| Crystal | Symmetry | Theory | Remark | Result |
|---|---|---|---|---|
| P-3m1 MgCl2(0001) on Fm-3m CaF2(111) | - | ML-r²SCAN+rVV10 with HSE06 band edges | - | valence offset (film less substrate) 0.56 eV |
| SiO₂/HfO₂ (amorphous, oxide dipole layer with Ba/Bi = 50/50) | - | ML-r²SCAN | a learned potential made the glass; this method failed a lab check; the HfO2 is largely crystalline | threshold shift -1.160 V |
| LaAlZnSbAu | #2 | ML-r²SCAN | - | formation energy -0.68 eV/atom |
| BiSn₃Ni₆Ti₉Sb₃ | #1 | ML-r²SCAN, quasi-harmonic to first order | - | mean linear thermal expansion at 300 K by r2SCAN 9.0 10⁻⁶/K |